Values estimated by a neural network for real and hypothetical materials (not calculations):

Compound, Space group, Functional, Incompressibility [GPa]
NPdTi3, "P4mm, no. 99", ML-r²SCAN, 187
AgCu2Te4V, "P-42m, no. 111", ML-r²SCAN, 26.6